Estimates from a network trained on simulations for known or invented materials.

Compound, Symmetry, System, Method, Remark, Result
"amorphous niobium-zirconium-silicon (25 at.% Nb, 7 at.% Zr and 68 at.% Si)", -, -, ML-DFT (r2SCAN), a learned potential made the glass, mass density ρ_m 5.42 g/cm3
Ta3Ga, C2/c, -, ML-DFT (r2SCAN), -, formation energy from the elements -0.14 eV/atom
monoclinic CaTiSiO5, C2/c, N replacing Si (N(Si)), ML-hybrid DFT (HSE06), further charges may be stable, E(+/0) - E_VBM 2.95 eV
monoclinic KCrP2Se5S2, C2, -, ML-hybrid DFT (HSE06), -, predicted band gap 2.50 eV
rhombohedral Li2CaMnCl6, R3, -, ML-hybrid DFT (HSE06), -, predicted band gap 5.62 eV
rhombohedral AlInGe3Te3S3, R3m, -, ML-DFT (r2SCAN), -, effective mass (holes) 0.68 m0
PtSO3 bilayer, -, -, ML-r2SCAN+rVV10, this method failed a lab check, work of separation W_sep 0.337 J/m2
monoclinic Zr6Ti3O2(001) surface, C2/m, -, an ML model of the study of adsorption in HSE06 (starting from r2SCAN's structures), -, energy of adsorption of CO from the Heyd–Scuseria–Ernzerhof (HSE06) functional -3.59 eV
cubic Pd3Zn, Pm-3m, -, ML-DFT (r2SCAN), -, average linear thermal expansivity at room temperature 14.0 ×10⁻⁶ K⁻¹
BaAlSn3, I4mm, -, ML-DFT (r2SCAN), -, bulk modulus B 45.7 GPa
orthorhombic Sc4TiSi2O9F6, Cmcm, -, ML-DFT (r2SCAN), -, electronic contribution to the dielectric constant 3.21
a-Al19.5Si19.5O47N14, -, -, ML-DFT (r2SCAN), a learned potential made the glass, predicted electronic gap counting tail states 3.61 eV
Mg4Al4In4Se5S9, P-4m2, at 300 K, ML-r2SCAN+rVV10, -, isotopically pure lattice thermal conductivity 4.1 W/(m·K)
orthorhombic W2RhNi2(112) surface, Immm, -, an ML model of the study of adsorption in HSE06+D4 (starting from r2SCAN's structures), -, "O* adsorption energy ΔE_ads (hybrid DFT, HSE06+D4) -1.51 eV"
a-Hf34.3Al4.2O34.4N27, -, -, ML-r2SCAN+rVV10, a learned potential made the glass, Young modulus 167 GPa
C6H6IN, P32, -, ML-DFT (r2SCAN), -, effective mass (holes) 5.2 m0
monoclinic Rb3CeY2S6, C2/m, -, ML-r2SCAN+rVV10, -, predicted band gap 0.77 eV
CdH17C4SN3O10, P-1, -, ML-r2SCAN+U+rVV10, -, CBM effective mass 7.1 m0
Pd(111) on Al-ended Ti3AlC2(0001) (312 MAX structure), -, -, ML-r2SCAN+rVV10, this method failed a lab check, W_sep 4.60 J/m2
monoclinic Y4PtPTe2, P2/m, -, ML-r2SCAN+rVV10, -, modulus of rigidity 37.6 GPa
orthorhombic LaMo(010) surface, Cmmm, -, an ML model of the study of adsorption in HSE06 (starting from r2SCAN's structures), -, oxygen adsorption energy calculated with the HSE06 hybrid functional -2.38 eV
monoclinic TlBi4In7S18, Pm, Bi vacancy (V(Bi)), ML-hybrid DFT (HSE06), further charges may be stable, E(0/-) - E_VBM 0.93 eV
tetragonal NaLaO2(101) surface, I41/amd, from the bulk band edges, ML-DFT (r2SCAN), -, valence band maximum below the vacuum level 4.44 eV
orthorhombic SrV2O4, Cmmm, -, ML-r2SCAN+U, -, predicted band gap 0.95 eV